Machine-learning estimates, not calculations

## bulk 2H-MoS2, complex of O on the S sublattice and one N atom in an interstitial position at nearest-neighbour separation
ML-estimated HSE06 results
binding energy (positive if they attract) (O_S(0) + N_i(0) → O_S–N_i(0)): 0.5 eV

## zinc-blende GaAs, selenium substituting for arsenic beside germanium substituting for gallium
ML-HSE06 results
energy released by the reaction Ge_Ga(+1) + Se_As(+1) → Ge_Ga–Se_As(+2): -0.54 eV

## o-HfO2 in Pca21, 1NN complex of the F_i defect with substitutional Be on the Hf site
ML-estimated HSE06 results
binding energy (positive if they attract) (Be_Hf(-1) + F_i(0) → Be_Hf–F_i(-1)): 1.74 eV

## hexagonal BN, Al substituting for B with interstitial Co as its nearest neighbour
estimated HSE06 results
binding energy with the Fermi level at the valence band's top: 0.43 eV

## wurtzite AlN in P63mc, complex of In on the Al site and substitutional Zr on the Al sublattice
ML-predicted HSE06 results
binding energy (positive if they attract) (In_Al(0) + Zr_Al(-1) → In_Al–Zr_Al(-1)): 0.28 eV

## zinc-blende GaP, Ti substituting for Ga as a nearest neighbour of a single Ga vacancy
estimated HSE06 results
binding energy of the 0 complex: 0.69 eV

## SiGe, ordered as zinc blende (the real alloy is random), extra Si atom between lattice sites and Ag on the Si sublattice side by side
ML-estimated HSE06 results
energy released by the reaction Ag_Si(-1) + Si_i(+2) → Ag_Si–Si_i(+1): 1.58 eV

## 2H-tungsten disulfide in No. 194, complex formed by interstitial vanadium and Mo on the W site
ML-HSE06 results
pair binding energy (energy released on pairing) for Fermi energy at the conduction band edge: 0.07 eV

## zinc-blende CdTe, I at a site normally held by Te paired with La substituting for Cd at nearest-neighbour distance
estimated HSE06 results
binding energy (Fermi level at the conduction band's bottom): 0 eV

## 4H-SiC in P63mc, N substituting for Si as a nearest neighbour of Cl occupying one C site
estimated HSE06 results
binding energy (positive if they attract) (between neutral defects): 3.48 eV

## wurtzite ZnO in P63mc, silver in place of one zinc atom next to cadmium substituting for zinc
ML-estimated HSE06 results
fixed-charge binding energy (q = -1): 0.05 eV

## hexagonal La2O3 in P-3m1, B on La's site next to Ga on O's site
estimated HSE06 results
binding energy (positive if they attract) (B_La(-2) + Ga_O(-2) → B_La–Ga_O(-4)): 1.73 eV

## beta-Ga2O3 in C2/m, Cl on O's site next to Li on Ga's site
surrogate HSE06 results
energy released by the reaction Cl_O(+1) + Li_Ga(-1) → Cl_O–Li_Ga(0): 1.39 eV

## zinc-blende AlAs, interstitial H next to interstitial K
ML-predicted HSE06 results
reaction energy gain for H_i(-1) + K_i(+1) → H_i–K_i(0): 0.73 eV

## zircon-type HfSiO4, Cl substituting for O and one Mg atom in place of a host Hf atom side by side
estimated HSE06 results
binding energy (positive if they attract) (Cl_O(+1) + Mg_Hf(-2) → Cl_O–Mg_Hf(-1)): 1.69 eV

## CuAu-I ordered InGaAs2 in P-4m2, W substituting for Ga next to the V_As defect, an ordered alloy
ML-predicted HSE06 results
energy released by the reaction W_Ga(+1) + v_As(+1) + e⁻ → W_Ga–v_As(+1): 0.23 eV

## germanium, N on Ge's site next to Te on Ge's site
surrogate HSE06 results
complex binding energy for total charge +1: 1.77 eV

## alpha-quartz SiO2 in P3221, As on O's site next to interstitial F
ML-predicted HSE06 results
binding energy for all-neutral constituents: 3.69 eV

## rutile TiO2, nearest-neighbor pair of a chromium interstitial and a vacant oxygen site
ML-estimated HSE06 results
binding energy (positive if they attract) (between neutral defects): 0.41 eV

## zinc-blende InP, one H atom in an interstitial position immediately neighbouring Fe at a site normally held by In
ML-HSE06 results
binding energy for Fe_In(-1) + H_i(+1) → Fe_In–H_i(0): 1.02 eV

## rock-salt MgO, P on Mg's site next to Zr on Mg's site
ML-predicted HSE06 results
binding energy (positive if they attract) (P_Mg(-2) + Zr_Mg(0) → P_Mg–Zr_Mg(-2)): 2.1 eV

## cubic Y2O3, defect pair of F replacing O and vanadium in an interstitial position
estimated HSE06 results
binding energy of the complex (positive if bound) for F(O) (q = +1) + vanadium(i) (q = 0) ⇌ (F(O)-vanadium(i)) (q = +1): 0.16 eV

## bulk 2H-WSe2, complex of Ta at a W site and an extra, interstitial C atom
ML-HSE06 results
binding energy (positive if they attract) (Ta_W(-1) + C_i(+1) → Ta_W–C_i(0)): 0.66 eV

## rutile SnO2 in P42/mnm, Ca_Sn-H_i complex
ML-predicted HSE06 results
fixed-charge binding energy (q = 0): 1.13 eV